{"compound": "Sc3RhSn5", "space_group": "P-62m", "method": "ML-DFT-r2SCAN", "ħω_p [eV]": 3.57}
{"compound": "CsHgAlTe3", "space_group": "C2/c", "system": "Al and Cs on each other's sites, charge: 0", "method": "ML-DFT-r2SCAN", "antisite pair formation energy (nearby sites) [eV]": 2.71}
{"compound": "Na2ReBr6 (sodium hexabromorhenate)", "space_group": "P-31m", "method": "ML-r2SCAN+rVV10", "shear modulus [GPa]": 8.4}
{"compound": "Ta2FeB2", "space_group": "P4/mbm", "system": "(201) surface", "method": "ML-DFT-r2SCAN", "E_surf [J/m^2]": 3.22}
{"compound": "K3NbSe4", "space_group": "Pnma", "system": "Hf on Nb's site", "method": "ML-r2SCAN+rVV10 with HSE06 band edges", "remark": "further charges may be stable", "charge-state transition level (+/0) referenced to the VBM [eV]": 0.35}
{"compound": "CsAcInSb4P", "space_group": "P21", "system": "temperature: 300", "method": "ML-DFT-r2SCAN", "direction-averaged phonon thermal conductivity of the isotopically pure crystal at 300 K from the Boltzmann transport equation with r2SCAN [W/m-K]": 0.87}
{"compound": "C2H10Sr2Ge4N2O12", "space_group": "P-1", "method": "ML-r2SCAN+rVV10", "bulk modulus B_0 [GPa]": 46.6}
{"compound": "Ni5Sc6O14", "space_group": "Pmma", "method": "ML-DFT-r2SCAN", "bulk modulus B_0 [GPa]": 173}
{"compound": "Ga3Al electrode on HfO2", "method": "ML-DFT-r2SCAN", "remark": "a learned potential made the glass", "unrelaxed work of separation [J/m^2]": 1.46}
{"compound": "Rb2Zr3CoCuTe16", "space_group": "P63mc", "method": "ML-DFT-r2SCAN", "formation energy per atom [eV atom⁻¹]": -0.65}
{"compound": "body-centered cubic Li(100)/monoclinic TiO(20-1)", "method": "ML-r2SCAN+rVV10", "remark": "this method failed a lab check", "ideal work of separation (W_sep) [J/m^2]": 1.54}
{"compound": "K7Dy2NF17", "space_group": "P21/c", "system": "interstitial F (F_i)", "method": "ML-DD-RSH-CAM", "remark": "further charges may be stable; 4f levels left out", "charge-state transition level (+/0) referenced to the VBM [eV]": 2.48}
{"compound": "Cs2C14Te3", "space_group": "P1", "method": "ML-DFT-r2SCAN", "ħω_p [eV]": 2.97}
{"compound": "CsInCl4·2H2O", "space_group": "C2/c", "method": "ML-DFT-r2SCAN", "hole effective mass [m_e]": 6.8}
{"compound": "(110)-oriented La2ZnSb4 surface", "space_group": "P-4m2", "method": "ML-r2SCAN+rVV10", "work function φ [eV]": 4.14}
{"compound": "stack of two VBr2 monolayers", "method": "ML-r2SCAN+rVV10", "remark": "this method failed a lab check", "work of adhesion (W_ad) [J/m^2]": 0.205}